Values estimated by a neural network for known or invented materials (not simulated directly)

Mn5Mo4Ru (space group P4/mmm); ML-DFT (r2SCAN); shear modulus 80 GPa
KPt2B (space group P4/mmm); ML-r2SCAN+rVV10; shear modulus 32.9 GPa
Co4Ga3Ge (space group R3), neutral Co vacancy (V_Co), Co-rich; ML-DFT (r2SCAN); formation energy 0.19 eV
Cd3(BO3)2 (space group R-3c); ML-hybrid DFT (HSE06); electronic permittivity 3.37
a-Al0.6Si0.4O1.7/Ga2AsP insulator-semiconductor interface; ML-r2SCAN with hybrid band edges (remark: a learned potential made the glass; this method failed a lab check); electron barrier 2.69 eV
amorphous tellurium tin tungsten oxide (Sn/(Te+Sn+W) = 0.3, W/(Te+Sn+W) = 0.05); ML-r2SCAN+rVV10 (remark: a learned potential made the glass); density 5.78 g/cm³
AgAlO2 (space group Pna21), Ge on Al's site; ML-DD-RSH-CAM (remark: further charges may be stable); transition level above valence band (+1/0) 3.69 eV
Ga(010)/SnO2(100); ML-r2SCAN+rVV10 with HSE06 band edges; electron barrier -0.55 eV